Estimates, from a fitted model

For each compound: ML-estimated formation enthalpy [eV atom⁻¹]; ML-estimated highest zone-centre phonon frequency [cm⁻¹]; ML-estimated modulus of compression [GPa]; ML-estimated hardness H [GPa]
EuGa3 is -0.50 208 56 3.03
Tb3Zn2 (P4/mbm) is -0.35 149 51 2.03
LiH6BrO3 is -1.2 3363 21.5 0.71
orthorhombic Pr2CoO4 (#64) is -3.0 657 133 7.0
K9NaCr6Mo2O29 is -2.0 998 26.6 1.71
Cu2O0.7S0.3 is -0.50 611 96 1.56
CrFMnO4Si is -2.7 947 137 10.1
lithium gadolinium fluoride (LiGdF4) is -4.0 464 78 2.72